Surrogate-model predictions

| formula | theory | remark | work of separation W_sep [J/m²] |
|---|---|---|---|
| CuAlS2(110) on a SnF3(100) substrate | surrogate r2SCAN+rVV10 | - | 0.9 |
| P-3m1 ThCu2P2(10-11) on C2/m As2Te3(001) | surrogate r2SCAN+rVV10 | - | 0.8 |
| I4/mmm SrGa4(101) on Im-3m Ta(110) | surrogate r2SCAN+rVV10 | - | 3.2 |
| Pd3Te2(110) on a ScPt3(100) substrate | surrogate r2SCAN+rVV10 | - | 2.9 |
| tetragonal YSi2(101) on a PtIn2(110) substrate | surrogate r2SCAN+rVV10 | - | 1.8 |
| Sn(100) on OsO2(101) (rutile structure) | surrogate r2SCAN+rVV10 | this method has passed no lab check, and failed one on pairs that react | 1.3 |
| AuZn(100) on a DyH2(111) substrate | surrogate r2SCAN+rVV10 | - | 2.3 |
| ZrTe2(0001) on a K2Te(111) substrate | surrogate r2SCAN+rVV10 | this method failed a lab check: work of separation | 0.2 |
| MnAs(10-11) on a V3Sb(100) substrate | surrogate r2SCAN+rVV10 | - | 3 |
| P6222 TaGe2(0001) on P63/mmc Cd(0001) | surrogate r2SCAN+rVV10 | - | 1.7 |
| Sn(101) on a ZrS2(0001) substrate | surrogate r2SCAN+rVV10 | this method failed a lab check: work of separation | 0.5 |
| P21/m Ta2Se3(10-1) on Fm-3m PrH2(111) | surrogate r2SCAN+rVV10 | - | 1.2 |
| Dy(0001) on a Hf(10-10) substrate | surrogate r2SCAN+rVV10 | - | 2.9 |
| Ca(111) on a Ni(100) substrate | surrogate r2SCAN+rVV10 | - | 2.8 |
| ZnRh2O4(100) on a MnO(100) substrate | surrogate r2SCAN+rVV10 | - | 1.8 |
| V3Sn(100) on an AgTaF6(001) substrate | surrogate r2SCAN+rVV10 | this method failed a lab check: work of separation | 1.8 |
| Ni2Si(101) on a LiGa(111) substrate | surrogate r2SCAN+rVV10 | - | 2 |
| Ti9Se2(010) on a TaS3(10-2) substrate | surrogate r2SCAN+rVV10 | - | 2 |
| YGe3(010) on a TiAl(101) substrate | surrogate r2SCAN+rVV10 | - | 3.4 |
| Tc(0001) on a tetragonal MoO2(101) substrate | surrogate r2SCAN+rVV10 | - | 3.1 |
| TiH2(101) on an AgInSe2(103) substrate | surrogate r2SCAN+rVV10 | this method failed a lab check: work of separation | 1 |
| LaPb3(100) on a Mo2C(111) substrate | surrogate r2SCAN+rVV10 | - | 2.4 |
| HfTe2(0001) on a BaCu4S3(010) substrate | surrogate r2SCAN+rVV10 | this method failed a lab check: work of separation | 0.5 |
| cubic La(100) on an Ir(111) substrate | surrogate r2SCAN+rVV10 | - | 4.3 |